Machine-learning estimates, not calculations

RbAu(110) deposited on MgSe(100) was studied in ML-r²SCAN+rVV10, where its work of separation equals 0.5 J/m². Within ML-r²SCAN+rVV10, Zr₅Te₄(100) deposited on YGe₃(001) is found to have a work of separation of 1.3 J/m². Pt(001)/YAlO₃(100) was studied in ML-r²SCAN+rVV10 (remark: this method failed a lab check: a work of adhesion's change between two substrates), where its work of separation equals 1.6 J/m². P63/mmc Cr2AlC(0001) on Pm-3m NdB6(111) was studied in ML-r²SCAN+rVV10, where its work of separation equals 3.9 J/m².